# Output of a DFT surrogate for known or invented materials

When Rh$_{2}$Ge/GaP(001) is calculated with ML-r2SCAN with HSE06 band edges (remark: this method failed a lab check), the electron barrier is 1.28 eV.
When Fe$_{2}$CoRu$_{3}$Pt$_{3}$O$_{18}$ (Amm2) is calculated with ML-r2SCAN+U, the shear modulus is 93 GPa.
When Ag$_{2}$InBS$_{4}$ (I-4) is calculated with ML-HSE06 with spin-orbit coupling where it matters, averaged at 300 K, over all directions, the mean hole mass in HSE06 is 1.12 mₑ.
We ran ML-r2SCAN and HSE06 on CuIn$_{2}$Si$_{2}$O$_{7}$F$_{2}$ (Pnma) and found that its static dielectric constant is 7.1.
We ran ML-r2SCAN+U on Nb$_{2}$CrO$_{4}$ (Pnnm) (remark: without LO-TO splitting) and found that its highest zone-center phonon is 698 cm-1.
When the (100) surface of Th2C2Bi (P2/m) is calculated with ML-DFT-r2SCAN, the surface energy is 0.49 J/m2.
When amorphous Ge37Pb20Se36S7 is calculated with ML-r2SCAN+rVV10 (remark: a learned potential made the glass), the density is 5.55 g/cm³.
When BaGaF5 (I4/mmm) is calculated with ML-DFT-r2SCAN, the predicted band gap is 6.96 eV.
When LaIr5 on AlN(10-10) is calculated with ML-DFT-r2SCAN, the interface energy is 1.32 J/m².
When AuCu$_{3}$/AlGaSb$_{2}$(001) is calculated with ML-r2SCAN with HSE06 band edges (remark: this method failed a lab check), the electron barrier is 0.49 eV.
We ran an ML model of a learned potential on amorphous Sb7As17Se62S14 and found that its density is 4.12 g/cm³.
We ran ML-r2SCAN+rVV10 on the (114) surface plane of ordered BeTe$_{0.8}$Se$_{0.2}$ (I-4m2) (from the bulk band edges) and found that its ionization potential is 5.43 eV.
We ran ML-r2SCAN+U on In2O2(TeO3) (P21/c) and found that its hole mass is 5.1 m_e.
We ran ML-r2SCAN+rVV10 on amorphous Hf54Zr37Zn9 oxynitride with 30% N (remark: a learned potential made the glass) and found that its Young's modulus is 151 GPa.
We ran ML-r2SCAN+rVV10 on 4H SiC(10-10) covered by tetragonal Ca$_{4}$As$_{2}$O(103) (remark: this method failed a lab check) and found that its work of separation is 1.93 J/m².
We ran ML-HSE06, on the structure from r2SCAN+U on InV$_{2}$O$_{6}$ (P1) and found that its electronic permittivity is 5.42.